Estimated by a model fitted to DFT

formula; space group; system; method; remark; result
diamond-cubic germanium; Fd-3m, No. 227; complex formed by substitutional Ga and substitutional Sb (GaGe–SbGe); ML-HSE06; -; Eb ((Ga_Ge–Sb_Ge)[0] from Ga_Ge[-] + Sb_Ge[+], positive = bound) 0.44 eV
α-aluminum oxide; -; complex formed by substitutional Sn on the Al site and substitutional Sn on the Al site (SnAl–SnAl); ML-predicted HSE06; shallow levels aren't counted; (0/2-) thermodynamic transition level above the valence band edge 6.24 eV
bixbyite indium(III) oxide; -; complex formed by substitutional Re on the In site and a F interstitial defect (Re_In–F_i); ML-predicted HSE06; -; Eb ((Re_In–F_i)[+] from Re_In[2+] + F_i[-], positive = bound) 0.89 eV
zinc-blende cadmium telluride; -; complex formed by substitutional F on the Te site and substitutional Sn on the Cd site (FTe–SnCd); estimated HSE06; -; Eb ((F_Te–Sn_Cd)[-] from F_Te[-] + Sn_Cd[0], positive = bound) 0.9 eV